Estimated by a model fitted to DFT

Calculations on Te_i migration in α-quartz germanium(IV) oxide [P3_121, #152] (q = +1) with estimated HSE06 hybrid DFT yield a migration barrier of 0.71 eV.